Machine-learning estimates (not calculations).

[ML-r²SCAN] amorphous HfO₂–crystalline PtZr interface (remark: a learned potential made the glass): unrelaxed work of separation = 3.70 J/m^2
[ML-r²SCAN] amorphous HfO₂–crystalline NbTiC₂ interface, with 2 interfacial O atoms per nm² (remark: a learned potential made the glass): unrelaxed work of separation = 3.13 J/m^2
[ML-r²SCAN] amorphous Al₂O₃–crystalline WZrC₂ interface (remark: a learned potential made the glass): unrelaxed work of separation = 1.44 J/m^2
[ML-r²SCAN] amorphous HfO₂–ZnIr interface (remark: a learned potential made the glass): unrelaxed work of separation = 1.48 J/m^2
[ML-r²SCAN] amorphous ZrO₂–CuZr interface (remark: a learned potential made the glass): unrelaxed work of separation = 3.72 J/m^2
[ML-r²SCAN] AlCa on amorphous SiO2 (remark: a learned potential made the glass): unrelaxed work of separation = 2.19 J/m^2
[ML-r²SCAN] amorphous Al₂O₃–CuNi interface (remark: a learned potential made the glass): unrelaxed work of separation = 1.27 J/m^2
[ML-r²SCAN] amorphous HfSiO₄–crystalline AlMo interface (remark: a learned potential made the glass): unrelaxed work of separation = 1.48 J/m^2
[ML-r²SCAN] amorphous HfSiO₄–largely disordered InY interface, with 2 interfacial O atoms per nm² (remark: a learned potential made the glass): unrelaxed work of separation = 2.66 J/m^2
[ML-r²SCAN] amorphous ZrO₂–crystalline W₃VN₄ interface, with 7 interfacial O atoms per nm² (remark: a learned potential made the glass): unrelaxed work of separation = 3.90 J/m^2
[ML-r²SCAN] amorphous Al₂O₃–Tl interface (remark: a learned potential made the glass): unrelaxed work of separation = 0.27 J/m^2
[ML-r²SCAN] amorphous Al₂O₃–crystalline TiMg interface, with 2 interfacial O atoms per nm² (remark: a learned potential made the glass): unrelaxed work of separation = 3.01 J/m^2
[ML-r²SCAN] ZrW on amorphous Al2O3 (remark: a learned potential made the glass): unrelaxed work of separation = 3.31 J/m^2
[ML-r²SCAN] AuV on amorphous HfSiO4 (remark: a learned potential made the glass): unrelaxed work of separation = 0.72 J/m^2
[ML-r²SCAN] amorphous Al₂O₃–largely disordered Pt₃La interface (remark: a learned potential made the glass): unrelaxed work of separation = 2.53 J/m^2
[ML-r²SCAN] amorphous HfO₂–largely disordered BaW interface (remark: a learned potential made the glass): unrelaxed work of separation = 2.68 J/m^2